ML-r²SCAN+rVV10 gives BiInTeO2 (P2_1/m) a distance to the next conduction band of 0.45 eV.